None of the values below was calculated or measured; each is a machine-learned estimate of what the named method would yield. Some random noise has been added.

Our ML-predicted r2SCAN estimate of the segregation energy per atom (most stable interface position minus a position inside the semiconductor) for one Ge atom in place of a host Si atom where BaGe6 (relaxed from COD 4341768) meets Si(001) (remark: an idealized interface) is -0.23 eV.
Note that the ML-predicted r2SCAN energy of segregation (dopant at the optimal interface site minus dopant in the semiconductor) for the Sc5Sn3 (relaxed from COD 8104090)/Si(001) interface with substitutional P (remark: an idealized interface) is -1.64 eV.
For reference, the ML-predicted HSE06 binding energy (cost of moving the two defects far apart, all species neutral) for the nearest-neighbour pair of one Na atom in an interstitial position and an extra Sc atom between lattice sites in zinc-blende GaP is 0.55 eV.
The binding energy for a complex of interstitial Mo and a single Pd interstitial at nearest-neighbour separation in silicon (remark: all defects neutral), according to ML-predicted HSE06, is 1.0 eV.
The interface segregation energy (lowest-energy interface site minus semiconductor bulk site) obtained with ML-predicted r2SCAN for the Mo/Ge(001) heterointerface hosting an interstitial Cr atom (remark: an idealized interface) is about -1.6 eV.
Based on ML-predicted r2SCAN+rVV10, the relaxed adhesion energy (work per area to split the interface, minimized over which surface keeps the impurity) for the Sr(001)/orthorhombic perovskite-type LaScO3(100) stack with 8.7e14 C atoms per square centimetre between the layers (remark: this method failed a lab check: a work of adhesion's change between two substrates) is estimated at about 0.64 J/m2.
We consider a defect pair in GaN (P63mc) with the N monovacancy next to the Te_N substitutional defect, for which the ML-predicted HSE06 binding energy (separated minus paired, all defects neutral) is 1.45 eV.
For reference, the ML-predicted HSE06 neutral-pair binding energy (positive when the pair is more stable than its separate neutral parts) for a complex of substitutional Sn on the Si site and the Zr_i defect at nearest-neighbour separation in HfSiO4 is 2.6 eV.
In the case of germanium with O on the Ge sublattice sitting right next to Ca substituting for Ge (remark: all defects neutral), the defect-pair binding energy from ML-predicted HSE06 is about 3.3 eV.
With the ML-predicted r2SCAN functional, the interfacial segregation energy (energy at the preferred interface site, taking the semiconductor interior as zero) for the Pd_i defect where Ta3Au meets Si(110) (remark: an idealized interface) works out to about -2.5 eV.
Q: What is the ML-predicted r2SCAN+rVV10 work of separation after relaxation for the Co(0001)/B-type pentoxide-type Ta2O5(100) boundary decorated with Cl impurities at 6.2e14 cm⁻² (remark: this method failed a lab check: a work of adhesion's change between two substrates)? A: 0.3 J/m2.
Applied to Zr substituting for Ge next to an extra N atom between lattice sites in SiGe, ordered as zinc blende (the real alloy is random), ML-predicted HSE06 gives the defect-pair binding energy (all species neutral, positive for attraction) as 2.6 eV.
At the ML-predicted HSE06 level, the complex binding energy (sum of the two neutral formation energies minus that of the neutral pair) for substitutional Al on the Si site paired with one F atom in an interstitial position at nearest-neighbour distance in silicon is about 1.1 eV.
ML-predicted HSE06 binding energy (cost of moving the two defects far apart, all species neutral) for the 1NN complex of the Mn_i defect with Cu at an interstitial site in wurtzite ZnO: 0.7 eV.
For a single Cl interstitial and the Si_Ti substitutional defect side by side in anatase TiO2, we find the ML-predicted HSE06 pair binding energy (energy of the isolated neutral defects minus that of the neutral pair) to be -0.41 eV.
Here the interstitial detachment energy (cost of moving the added interstitial far from the cluster, all species neutral) for Ge containing one H atom in an interstitial position attached to the dopant-decorated vacancy Te2V is given by ML-predicted HSE06 as about 2.02 eV.
[ML-predicted HSE06] The defect-defect binding energy for N substituting for Ge in the first coordination shell of Ga occupying one Si site in SiGe, ordered as zinc blende (the real alloy is random) (remark: all defects neutral) is 1.6 eV.
